AuRh<sub>4</sub>In<sub>6</sub> (I-42m, tetragonal) by ML-DFT (r2SCAN) => transverse sound speed 1.93 km/s
Ga<sub>7</sub>Te<sub>10</sub> (R32, rhombohedral) by ML-DFT (r2SCAN) => transverse sound speed 1.80 km/s
Pd<sub>6</sub>SnSbTe (I4mm, tetragonal) by ML-DFT (r2SCAN) => transverse sound speed 1.93 km/s
ScAu<sub>4</sub> (C2/m, monoclinic) by ML-DFT (r2SCAN) => transverse sound speed 1.61 km/s